Estimates, from a fitted model

# ML-estimated hardness [gigapascals]
ScB<sub>4</sub>Fe: 21.8
HfTmTe: 3.37
hafnium zirconium molybdenum carbide HfZrMoC<sub>3</sub>: 21.1
Cu0.1Ag0.9Cl: 0.171
TaGaSb3.84Ag0.16: 4.25
cubic intermetallic HfZr<sub>2</sub> [Fd-3m]: 2.29
scandium dysprosium tin boride Sc<sub>2.2</sub>Dy<sub>0.8</sub>SnB: 6.7
Ge2Ir3: 8.6
cubic Pd<sub>0.768</sub>Nb<sub>0.192</sub>Pt<sub>0.02</sub>Bi<sub>1.02</sub>Ag<sub>0.03</sub>Se<sub>0.94</sub>S<sub>0.02</sub> [P2<sub>1</sub>3]: 3.01
intermetallic Ta<sub>2</sub>In<sub>2</sub>PtRu: 6.3
Fe<sub>0.97</sub>Sb<sub>1.99</sub>As<sub>0.008</sub>V<sub>0.012</sub>O<sub>4</sub>: 2.59
calcium tantalum nitride Ca<sub>2</sub>TaN<sub>3</sub>: 8.1
intermetallic PtW<sub>2</sub>: 9.1
intermetallic Al<sub>2.8406</sub>Ga<sub>0.0879</sub>Ni<sub>2.0495</sub>Fe<sub>0.022</sub>: 13.8
terbium hydride TbH<sub>6</sub>: 3.32
AlPW: 8.4
tetragonal InB<sub>2</sub>Mo<sub>5</sub> [I4/mcm]: 11.8
intermetallic YIr<sub>4</sub>: 6.7
NiAsPd: 2.74
intermetallic CeHoGa<sub>4</sub>Co<sub>4</sub>: 5.5
Ni<sub>3</sub>PO<sub>5</sub>: 8.5
zirconium silver boride Zr<sub>5</sub>AgB<sub>2</sub>: 8.5
magnesium bismuth oxide MgBi<sub>2</sub>O<sub>4</sub>: 4.16
SrZnSn: 2.12